Machine-learning estimates, not calculations

Ti5Si3(10-10) [P6_3/mcm] with a Ba3SnO(100) [Pm-3m] overlayer
functional: ML-r²SCAN+rVV10
work of separation: 1.92 J/m²

LaMg3(111) [Fm-3m] with a Ti8C5(0001) [R-3m] overlayer
functional: ML-r²SCAN+rVV10
work of separation: 2.72 J/m²

I41/amd YSi2(103) on Pm-3m TbMg(110)
functional: ML-r²SCAN+rVV10
work of separation: 1.93 J/m²

Cmcm TiSi2(010) on Pnma Ca2Ge(001)
functional: ML-r²SCAN+rVV10
remark: this method failed a lab check: work of separation
work of separation: 1.6 J/m²

Cmc21 BaMgF4(010) on R-3m SrCN2(11-20)
functional: ML-r²SCAN+rVV10
work of separation: 0.65 J/m²

LaCuO3(01-12) [R-3c] with an YSi2(001) [I4_1/amd] overlayer
functional: ML-r²SCAN+rVV10
work of separation: 6.23 J/m²

InSe(0001) [P6_3/mmc] with a MgPSe3(0001) [R-3] overlayer
functional: ML-r²SCAN+rVV10
work of separation: 0.21 J/m²